Estimated by a model fitted to DFT

crystal & functional & work of separation W_sep [J m-2] \\
\hline
cubic Pd₃Sn(110) on tetragonal Ti₅Se₄(100) & estimated r2SCAN+rVV10 & 1.59 \\